Task: estimate the ML-r²SCAN+rVV10 with HSE06 band edges result for Fe (100)/ML PtSe2 (remark: this method failed a lab check).
Answer: Schottky barrier to the conduction band 1.17 eV

Task: estimate the ML-r²SCAN+rVV10 with HSE06 band edges result for Ti3C2Cl2/ML BiOCl (remark: this method failed a lab check).
Answer: Schottky barrier to the conduction band -0.02 eV

Q: What does ML-r²SCAN+rVV10 with HSE06 band edges give for Cu (100)/ML WSi2N4 (remark: this method failed a lab check)?
A: The Schottky barrier to the conduction band is 0.69 eV.

Q: What does ML-r²SCAN+rVV10 with HSE06 band edges give for Ir (111)/ML phosphorene (remark: this method failed a lab check)?
A: The Schottky barrier to the conduction band is 0.39 eV.

Q: What does ML-r²SCAN+rVV10 with HSE06 band edges give for Ga (010)/ML Bi2Se3 (remark: this method failed a lab check)?
A: The Schottky barrier to the conduction band is -0.79 eV.

Q: What does ML-r²SCAN+rVV10 with HSE06 band edges give for TiC (100)/ML α-In2Se3 (octahedral In down) (remark: this method failed a lab check)?
A: The Schottky barrier to the conduction band is -0.37 eV.

Task: estimate the ML-r²SCAN+rVV10 with HSE06 band edges result for Bi (0001)/ML α-In2Se3 (tetrahedral In down) (remark: this method failed a lab check).
Answer: Schottky barrier to the conduction band 0.32 eV

Task: estimate the ML-r²SCAN+rVV10 with HSE06 band edges result for HfSiS/ML ZrNCl (remark: this method failed a lab check).
Answer: Schottky barrier to the conduction band 0.30 eV

Q: What does ML-r²SCAN+rVV10 with HSE06 band edges give for monolayer WSSe (Se side down) on PtTe2 (remark: this method failed a lab check)?
A: The Schottky barrier to the conduction band is 1.04 eV.

Task: estimate the ML-r²SCAN+rVV10 with HSE06 band edges result for Ni (111)/ML GeSe (remark: this method failed a lab check).
Answer: Schottky barrier to the conduction band 0.88 eV

Q: What does ML-r²SCAN+rVV10 with HSE06 band edges give for monolayer WSSe (S side down) on Mo(100) (remark: this method failed a lab check)?
A: The Schottky barrier to the conduction band is 0.61 eV.

Task: estimate the ML-r²SCAN+rVV10 with HSE06 band edges result for NiSi2 (110)/ML GaSe (remark: this method failed a lab check).
Answer: Schottky barrier to the conduction band 1.31 eV